Surrogate-model predictions for known or invented materials (not calculations):

We ran ML-r2SCAN+rVV10 on Ge–Si–Te–Se glass (14 at.% Ge, 22 at.% Si, 15 at.% Te and 49 at.% Se) (remark: a learned potential made the glass) and found that its formation energy is -0.24 eV/atom.
When amorphous Ag16Ge8Te76 is calculated with ML-r2SCAN+rVV10 (remark: a learned potential made the glass), the formation energy is 0.08 eV/atom.
We ran ML-r2SCAN+rVV10 on amorphous La72Y17Sr11 oxide (remark: a learned potential made the glass) and found that its formation energy is -3.60 eV/atom.
We ran ML-r2SCAN+rVV10 on Sb–Te–S glass (53 at.% Sb, 37 at.% Te and 10 at.% S) (remark: a learned potential made the glass) and found that its formation energy is 0.02 eV/atom.
When hafnium aluminum lanthanum oxide glass (Al/(Hf+Al+La) = 0.05, La/(Hf+Al+La) = 0.03) is calculated with ML-r2SCAN+rVV10 (remark: a learned potential made the glass), the formation energy is -3.72 eV/atom.
We ran ML-r2SCAN+rVV10 on tin zirconium zinc oxide glass (Zr/(Sn+Zr+Zn) = 0.1, Zn/(Sn+Zr+Zn) = 0.06) (remark: a learned potential made the glass) and found that its formation energy is -1.92 eV/atom.
When Ta–Hf–B–N glass (46 at.% Ta, 11 at.% Hf, 33 at.% B and 10 at.% N) is calculated with ML-r²SCAN (remark: a learned potential made the glass), the formation energy is -0.48 eV/atom.
We ran ML-r2SCAN+rVV10 on hafnium niobium scandium zirconium oxide glass (Nb/(Hf+Nb+Sc+Zr) = 0.32, Sc/(Hf+Nb+Sc+Zr) = 0.07, Zr/(Hf+Nb+Sc+Zr) = 0.05) (remark: a learned potential made the glass) and found that its formation energy is -3.43 eV/atom.